Surrogate-model predictions for possibly hypothetical materials.

When the (10-10) surface plane of hexagonal Na2 O4 W1 (P-62m) (from the bulk band edges) is calculated with ML-r²SCAN, the ionization potential (IP) is 6.9 eV.
We ran ML-r²SCAN on the (111) surface plane of monoclinic K4P2Se6·4H2O (P21/c) (from the bulk band edges) and found that its ionization potential (IP) is 4.5 eV.
We ran ML-HSE on the (010) surface plane of monoclinic As4 Ca3 Ge2 (C2/c) (from the bulk band edges) and found that its ionization potential (IP) is 4.4 eV.
When the (01-18) surface plane of rhombohedral Dy1 Li1 S2 (R-3m) (from the bulk band edges) is calculated with ML-HSE (remark: 4f levels left out), the ionization potential (IP) is 5.9 eV.
We ran ML-HSE on the (110) surface plane of triclinic Ir6 O36 Re1 Sc17 (P1) (from the bulk band edges) and found that its ionization potential (IP) is 4.5 eV.
When the (010) surface plane of orthorhombic Sb2 Zn1 (Pna21) (from the bulk band edges) is calculated with ML-r²SCAN+rVV10, the ionization potential (IP) is 4.7 eV.
We ran ML-r²SCAN on the (103) surface plane of tetragonal ordered Ba3Zr0.6Ti0.4O5 (P-4n2) (from the bulk band edges) and found that its ionization potential (IP) is 3.3 eV.
When the (001) surface plane of triclinic H28C21N5ClO8 (P-1) (from the bulk band edges) is calculated with ML-r²SCAN+rVV10, the ionization potential (IP) is 5.4 eV.
We ran ML-r²SCAN+U on the (11-20) surface of CoScVO4 (P63) (from the bulk band edges) and found that its ionization potential (IP) is 4.6 eV.
When the (0001) surface plane of rhombohedral Mg3 O6 W1 (R-3) (from the bulk band edges) is calculated with ML-HSE, the ionization potential (IP) is 7.7 eV.
We ran ML-HSE on the (011) surface plane of monoclinic S3 Si1 Y1 (P21/c) (from the bulk band edges) and found that its ionization potential (IP) is 6.2 eV.
We ran ML-r²SCAN+rVV10 on the (011) surface plane of monoclinic Cd2 Hg1 K2 Te4 (C2/c) (from the bulk band edges) and found that its ionization potential (IP) is 4.8 eV.
When the (001) surface of CrOCl (Pmmn) (from the bulk band edges) is calculated with ML-HSE, the ionization potential (IP) is 7.7 eV.
We ran ML-r²SCAN+rVV10 on the (110) surface plane of monoclinic As2 O1 S2 (P21/c) (from the bulk band edges) and found that its ionization potential (IP) is 5.8 eV.
We ran ML-HSE on the (01-12) surface plane of rhombohedral Cr1 Mg2 S8 V3 (R-3m) (from the bulk band edges) and found that its ionization potential (IP) is 6.3 eV.
When the (11-1) surface plane of monoclinic As1 Cs2 O4 (C2/m) (from the bulk band edges) is calculated with ML-HSE, the ionization potential (IP) is 6.0 eV.
When the (311) surface plane of monoclinic As1 Sb1 Se2 W1 (P21) (from the bulk band edges) is calculated with ML-r²SCAN, the ionization potential (IP) is 5.0 eV.
We ran ML-r²SCAN+rVV10 on the (001) surface plane of monoclinic Ca12 O10 S1 Te1 (P21) (from the bulk band edges) and found that its ionization potential (IP) is 3.7 eV.
When the (210) surface plane of tetragonal Al1 Ca3 N3 (P4/mmm) (from the bulk band edges) is calculated with ML-r²SCAN, the ionization potential (IP) is 2.4 eV.
We ran ML-HSE on the (111) surface plane of triclinic C14H11NO4S (P-1) (from the bulk band edges) and found that its ionization potential (IP) is 6.3 eV.
When the (001) surface of TlV5S8 (P-1) (from the bulk band edges) is calculated with ML-HSE, the ionization potential (IP) is 5.1 eV.
We ran ML-r²SCAN on the (31-2) surface plane of monoclinic As2 Ca1 Cu1 O7 (P21/c) (from the bulk band edges) and found that its ionization potential (IP) is 7.1 eV.
When the (001) surface of SrZnPF (P4/nmm) (from the bulk band edges) is calculated with ML-r²SCAN, the ionization potential (IP) is 3.8 eV.
We ran ML-HSE on the (120) surface plane of orthorhombic Mn1 Na2 O4 Si1 (Pmn21) (from the bulk band edges) and found that its ionization potential (IP) is 4.7 eV.